Th3BeO2 (P2/c)
functional: ML-r²SCAN+rVV10
bulk modulus: 111 GPa

InAs0.5Sb0.5/AlAs0.25Sb0.75 on InAs(001)
functional: ML-HSE06 + spin-orbit coupling
remark: this method failed a lab check
hole barrier from the first layer into the second: 0.4 eV

Zn35MoO36 (P3m1)
functional: ML-r²SCAN
shear modulus: 44 GPa

melt-quenched amorphous Zr–Pb–O (20.9 at.% Zr, 18.6 at.% Pb and 60.5 at.% O)
functional: ML-r²SCAN
remark: a learned potential made the glass
static dielectric constant: 23